Zn5PtLa2 (space group Cmcm, no. 63)
functional: ML-r²SCAN
SOC-corrected cohesive energy: 3.06 eV atom⁻¹

Sr2LiNS (space group P4/mmm, no. 123)
functional: ML-r²SCAN
ab-plane hole mass: 0.74 m₀

SnCu2Cd3Be8Te14 (space group I-42m, no. 121)
functional: ML-r²SCAN+rVV10 and r²SCAN
energy harvesting figure of merit in the optimum orientation: 0.13 GPa

Zn2HgTa (space group P4mm, no. 99)
functional: ML-r²SCAN
mean imaginary part of the interband dielectric function from 800 to 2500 nm: 23.7

Mg3Zn2Cd3Se8 (space group Ama2)
functional: ML-r²SCAN+rVV10
predicted dE_g/d ln V: -3.13 eV

SnNi2Ba2 (space group C2/c, no. 15)
functional: ML-r²SCAN
absorptive part of the interband relative permittivity at 1 eV: 25.1

C15H8AuCl2FO (space group Pc, no. 7)
functional: ML-r²SCAN+rVV10 shifted to the HSE06 gap
direct contribution to the absorption coefficient at 589 nm: 0.0 per μm

ScPu3Ba3Se8 (space group R-3m, no. 166)
functional: ML-r²SCAN+rVV10
mean imaginary part of the interband dielectric function from 800 to 2500 nm: 2.6

MoRb2Cl6 (space group R-3m, no. 166)
functional: ML-r²SCAN+U+rVV10 shifted to the HSE06 gap
ordinary refractive index at 589 nm: 2.00

BeKCsH4 (space group Cmcm, no. 63)
functional: ML-r²SCAN with spin–orbit coupling
spin-splitting energy ΔE (CB): 0.0 meV

Mg4Si5MoH8 (space group P-1, no. 2), absolute temperature 300 K
functional: ML-r²SCAN
median vg of heat-carrying phonons: 3.25 km s⁻¹

Zr3Ca8Ba4As12 (space group P4_2/nmc, no. 137)
functional: ML-r²SCAN+rVV10
ab-plane hole mass: 1.99 m₀